As discussed, the ML-estimated thermal conductivity of cadmium monochloride (CdCl) is 0.62 W/(m K).

Caption: V2WO7 unit cell. ML-estimated thermal conductivity k: 4.7 W m⁻¹ K⁻¹.